Fe impurity in Cu at T = 650 K; ML-r²SCAN; intergranular segregation free energy: -0.1 eV
Bi impurity in Ag at T = 700 K; ML-r²SCAN; intergranular segregation free energy: -0.3 eV
Pd in Au at 500 K; ML-r²SCAN; intergranular segregation free energy: -0.1 eV
Bi impurity in Ag at T = 600 K; ML-r²SCAN; intergranular segregation free energy: -0.3 eV
Mg in Cu at 700 K; ML-r²SCAN; intergranular segregation free energy: -0.5 eV
Sn impurity in Cu at T = 450 K; ML-r²SCAN; intergranular segregation free energy: -0.6 eV
I impurity in Ag at T = 600 K; ML-r²SCAN; intergranular segregation free energy: -0.6 eV
Ir impurity in Pt at T = 800 K; ML-r²SCAN; intergranular segregation free energy: 0.1 eV
Ir impurity in Ti at T = 650 K; ML-r²SCAN; intergranular segregation free energy: -0.5 eV
Ge impurity in Ni at T = 900 K; ML-r²SCAN; intergranular segregation free energy: -0.4 eV
Sb in Ni at 600 K; ML-r²SCAN; intergranular segregation free energy: -0.7 eV
I impurity in Ru at T = 600 K; ML-r²SCAN; intergranular segregation free energy: -1.4 eV
Ge impurity in Cu at T = 550 K; ML-r²SCAN; intergranular segregation free energy: -0.4 eV
B impurity in W at T = 550 K; ML-r²SCAN; intergranular segregation free energy: -3.4 eV
Sr in Pt at 650 K; ML-r²SCAN; intergranular segregation free energy: -1.5 eV
C impurity in Pd at T = 750 K; ML-r²SCAN; intergranular segregation free energy: -0.2 eV
F impurity in Pt at T = 800 K; ML-r²SCAN; intergranular segregation free energy: -0.6 eV
Mn impurity in Ti at T = 600 K; ML-r²SCAN; intergranular segregation free energy: -0.2 eV
Ba in Pt at 500 K; ML-r²SCAN; intergranular segregation free energy: -2.0 eV
Br impurity in Au at T = 800 K; ML-r²SCAN; intergranular segregation free energy: -0.5 eV
Ti in Cu at 500 K; ML-r²SCAN; intergranular segregation free energy: -0.5 eV
Cu impurity in Ti at T = 850 K; ML-r²SCAN; intergranular segregation free energy: -0.4 eV
Rh impurity in Cu at T = 800 K; ML-r²SCAN; intergranular segregation free energy: -0.1 eV
Tl impurity in Pt at T = 900 K; ML-r²SCAN; intergranular segregation free energy: -0.4 eV